Estimates for ideal, clean interfaces

According to surrogate r2SCAN+rVV10, PtCoO2 (01-12) on a Zr (0001) substrate has a work of separation of 4.53 J/m².
At the surrogate r2SCAN+rVV10 level, HfIr3 (100) on a Pb (100) substrate shows a work of separation of 3.01 J/m².
At the surrogate r2SCAN+rVV10 level, P6/mmm YCu5(10-10) on Fm-3m PbF2(111) (remark: this method failed a lab check: work of separation) shows a work of separation of 1.38 J/m².
According to surrogate r2SCAN+rVV10, Ti2N (110) on a ZnF2 (110) substrate (remark: this method failed a lab check: work of separation) has a work of separation of 2.42 J/m².
At the surrogate r2SCAN+rVV10 level, the Y (0001)–TaN-terminated ε-TaN-structured TaN (0001) interface (remark: this method has passed no lab check, and failed one on pairs that react) shows a work of separation of 4.23 J/m².
At the surrogate r2SCAN+rVV10 level, R32 Ni3S2(10-11) on Cmc21 BaZnF4(010) (remark: this method failed a lab check: work of separation) shows a work of separation of 0.38 J/m².
According to surrogate r2SCAN+rVV10, TiSi (110) on a SnTe (110) substrate (remark: this method failed a lab check: work of separation) has a work of separation of 1.2 J/m².
According to surrogate r2SCAN+rVV10, TaS2 (0001) on a Sr4As2O (101) substrate (remark: this method failed a lab check: work of separation) has a work of separation of 1.09 J/m².
At the surrogate r2SCAN+rVV10 level, R-3 NaBiO3(0001) on Pnma SnSe(100) shows a work of separation of 0.4 J/m².
According to surrogate r2SCAN+rVV10, Fm-3m PtSn2(111) on I-42d CuAlSe2(110) (remark: this method failed a lab check: work of separation) has a work of separation of 0.6 J/m².
At the surrogate r2SCAN+rVV10 level, Pm-3m Cu3Au(100) on P21212 Pd7Se4(010) shows a work of separation of 2.72 J/m².
At the surrogate r2SCAN+rVV10 level, Pm-3m MgAg(100) on I-42m Cu2CdGeSe4(001) (remark: this method failed a lab check: work of separation) shows a work of separation of 1.37 J/m².
At the surrogate r2SCAN+rVV10 level, CoPt (101) on a CaMg2N2 (0001) substrate (remark: this method failed a lab check: work of separation) shows a work of separation of 1.59 J/m².
According to surrogate r2SCAN+rVV10, P63/mmc Dy(10-10) on Ima2 Ca2Ga2O5(010) (remark: this method failed a lab check: work of separation) has a work of separation of 3.02 J/m².
At the surrogate r2SCAN+rVV10 level, the CoAl (110)–V-terminated SrVO3 (001) interface (remark: this method has passed no lab check, and failed one on pairs that react) shows a work of separation of 1.64 J/m².
According to surrogate r2SCAN+rVV10, VIr3 (110) on a TaP (001) substrate has a work of separation of 5.45 J/m².